These calculated values have been blurred a little, so none is exact.

Method: approximate r2SCAN+rVV10 with HSE06 band edges; property: n-type Schottky barrier height; structure: V3B4(001) on top of KBrO3(11-20) (remark: this method failed a lab check: a barrier's change between two metals on one substrate); value: 1.6 eV.
Going by approximate r2SCAN (VASP, relaxed, k points: 6), the ΔSBH for electrons for B for Si in plane 3 (site 1, with 4 Si as neighbours) at a contact of amorphous Ti0.50Si0.50 on Si, sample 21 should be 0.60 eV.
Within approximate r²SCAN, the E(solute at interface) − E(solute in bulk Al0.25Ga0.75N) for Si_Al or Si_Ga at the Al0.25Ga0.75N/GaN(0001) interface (0.95×10¹⁴ per cm²) comes to about -0.01 eV.
The approximate HSE06 result for the metastable (2−/3−) level's depth below the conduction band minimum of a silicon atom occupying a hafnium lattice site adjacent to a missing hafnium atom (Si_Hf–v_Hf) in orthorhombic HfO2 (Pca21, no. 29) (remark: the host may rearrange around Si_Hf–v_Hf(-2)) is 4.2 eV.
Density functional theory with approximate r²SCAN puts the 3D migration energy Em (upper bound) for interstitial zinc diffusion in ordered zinc-blende GaInAs2 (P-4m2, no. 115, q=+2) at about 1.21 eV.
For Mg0.125Cd0.0625Zn0.8125O/Mg0.0625Zn0.9375O on Mg0.0625Zn0.9375O(0001), approximate HSE06+SOC gives the Ec(Mg0.0625Zn0.9375O) - Ec(Mg0.125Cd0.0625Zn0.8125O) as -0.08 eV.
